Estimates for ideal, clean interfaces

## Au (111)/Sn-terminated Zr2SnC (0001) (211 MAX type) stack
ML-predicted r²SCAN+rVV10 results
remark: this method has passed no lab check, and failed one on pairs that react
work of separation: 2.22 J/m²

## Nb5Ge3 (110)/YZn (100) junction
ML-predicted r²SCAN+rVV10 results
work of separation: 3.3 J/m²

## CoAl (111)/Ni (111) junction
ML-predicted r²SCAN+rVV10 results
work of separation: 4.25 J/m²

## LuPd (100)/Nb3B2 (100) junction
ML-predicted r²SCAN+rVV10 results
work of separation: 3.52 J/m²

## cubic GaN (110)/Ba2ZnAs2 (010) junction
ML-predicted r²SCAN+rVV10 results
work of separation: 0.87 J/m²

## HgCdTe2 (100) [zincblende (110)]/BeTe (110) junction
ML-predicted r²SCAN+rVV10 results
work of separation: 0.17 J/m²

## CoSi (100)/ZrSi (010) junction
ML-predicted r²SCAN+rVV10 results
work of separation: 2.91 J/m²

## Ni (001)/TiSi-terminated Ti5Si3 (10−11) (Mn5Si3 type) stack
ML-predicted r²SCAN+rVV10 results
remark: this method has passed no lab check, and failed one on pairs that react
work of separation: 4.36 J/m²

## R-3c RhF3(01-12) on Fdd2 PdF4(100)
ML-predicted r²SCAN+rVV10 results
work of separation: 1.53 J/m²

## MgSb2O6 (100)/NaBr (100) junction
ML-predicted r²SCAN+rVV10 results
work of separation: 0.36 J/m²

## NiS (02-21)/Co2FeGa (100) junction
ML-predicted r²SCAN+rVV10 results
work of separation: 2.77 J/m²

## Pm-3m TiRe(110) on Fm-3m HgPo(100)
ML-predicted r²SCAN+rVV10 results
work of separation: 2.73 J/m²

## Co2Si (100)/PdCoO2 (0001) junction
ML-predicted r²SCAN+rVV10 results
work of separation: 4.73 J/m²

## Pa (101)/ThN (100) junction
ML-predicted r²SCAN+rVV10 results
work of separation: 3.09 J/m²

## I-4 ZnIn2Te4(100) on Fm-3m LiF(100)
ML-predicted r²SCAN+rVV10 results
work of separation: 0.13 J/m²

## TbTe (100)/WSi2 (001) junction
ML-predicted r²SCAN+rVV10 results
work of separation: 1.56 J/m²